Compound	Symmetry	Case	Functional	Remark	Result
LiIn3	P63/mmc	(10-10) surface	ML-r²SCAN	-	r2SCAN-calculated hydrogen adsorption energy ΔE_H 0.29 eV
LiCeO2	P21/c	-	ML-r2SCAN+U	-	effective mass of holes 29.4 m₀
GaB4Te4Se4	P1	-	ML-HSE	-	estimated bandgap 0.34 eV
Sm2USe5	Pnma	-	ML-r2SCAN+rVV10	4f levels left out	estimated bandgap 0.31 eV